Machine-learning estimates for real and hypothetical materials:

- V2RhPd6 (space group C2/m): ML-DFT (r2SCAN) E_f -0.22 eV per atom
- C5H9EuN2O8 (space group C2221), calculated at 300 K: ML-DFT (r2SCAN) phonon thermal conductivity of the isotopically pure crystal 1.21 W m-1 K-1
- single-layer ZrNCl on a TaN (110) electrode: ML-r2SCAN+rVV10 with HSE06 band edges (remark: this method failed a lab check) n-type Schottky barrier height -0.21 eV
- Na3Tl2InI6 (space group C2/m): ML-r2SCAN+rVV10 effective mass of holes 0.85 m₀